Estimates, from a fitted model

Each compound, then its ML-estimated coefficient of thermal conductivity [W/mK]
SrIrI2Cl4 is 0.69
Nd₆Tm₄Mg₃S₁₈ is 1.23
CuCr₀.₅₉Sn₁.₄₁S₄ is 1.09
Cs2HgPbCl6 is 0.440
Co₀.₂₅Mn₀.₇₅As₃ is 2.33
CrSiSe3 is 1.96
BNd₅O₇Te₂ is 2.10
K₂GePdSe₅ is 0.87
MgGe₀.₀₈Si₀.₉₂N₂Yb₀.₀₂O₀.₀₃ is 15.2
CsAg₅S₃ is 0.228
Rb2CeSe3 is 1.30
InAg2Se2 is 0.442
Sb₂HgN₅ is 4.43
Sm2HfGa8O17 is 2.83
NaDy₂BrCl₆ is 0.76
Sm₁.₂₅Si₂Mg₁.₇₅ is 12.9
TeAs₂N₄O₁₄ is 2.17
NaC2O4N2H8Br is 1.16
EuTiNbO₆ is 2.88
Pnma SrIr₁₀As₆ is 5.5
Nb₂Zn₃Cd₂Pd₃O₁₃ is 2.07
B₀.₂₉Al₀.₇₁N is 19.6
Be₂CaSb₂ is 7.3
Cr3F12Ge3O15Tm4 is 1.92
Rb₀.₄₄K₀.₁₁Ag₀.₄InTe₂ is 0.409
InSbSe3 is 0.69
As₀.₈Bi₀.₂ is 1.72
R3 Li2ZrWO6 is 3.43
SmHS₂ is 1.92
BeGeAs2 is 37.1
ScH3 is 12.3
CuCo₀.₃₆Sn₁.₆₄S₄ is 1.11